Estimates from a network trained on simulations

[ML-r2SCAN] TiP2O7 in P21: bulk elastic modulus = 77 GPa
[ML-r2SCAN] Zr2ThO6 in P-1, 300 K: isotopically pure κph = 6.3 W/mK